# Output of a DFT surrogate for real and hypothetical materials (not first-principles results)

ML-r2SCAN+rVV10 predicts that Ba3SiO [Pm-3m] has a bare plasma frequency ωpl of 0.72 eV. ML-r²SCAN predicts that Co8VY3 [R-3m] has a bare plasma frequency ωpl of 2.50 eV. ML-r²SCAN gives SnGaMgS4 [Imma] a bare plasma frequency ωpl of 2.66 eV. ML-r2SCAN, from the Fermi surface gives GaPt9Zr2 [P4/mmm] an average Drude plasma frequency of 2.70 eV.